TaTi7Si16 in P-3 by ML-GGA-PBEsol -> volume 14.2 Å³/atom
Sc5YS4 in I4/m by ML-r²SCAN -> wavelength (dip in reflectance) 420 nm
Si2Pt3Rh2S8 in P21/m by ML-r²SCAN+rVV10 -> hydrostatic bulk modulus 72 GPa
La2P4SnGe3 in P-4m2 by ML-r²SCAN -> daylight through a 10 nm film 27.0 %